Crystal & Symmetry & Method & Plasma frequency [eV] \\
\hline
tetragonal RuCr7La28I3F35 & P4mm, No. 99 & ML-r²SCAN+rVV10 & 1.20 \\
monoclinic Sn3ZnY3 & C2/m, No. 12 & ML-DFT (r2SCAN) & 2.20 \\
tetragonal Pt2Mn3 & P4/mmm, No. 123 & ML-DFT (r2SCAN) & 3.27 \\
hexagonal SnNiCa & P-62m, No. 189 & ML-DFT (r2SCAN) & 3.67 \\
tetragonal TiMnSi8Sn2 & I4/mmm, No. 139 & ML-DFT (r2SCAN) & 3.04 \\
hexagonal Pd6SrSiGe3 & P-6m2, No. 187 & ML-DFT (r2SCAN) & 3.78 \\
cubic Ca4Ir4Sr3 & I-43m, No. 217 & ML-DFT (r2SCAN) & 1.79 \\
tetragonal ZnRhHf2 & P4/mmm, No. 123 & ML-DFT (r2SCAN) & 4.33 \\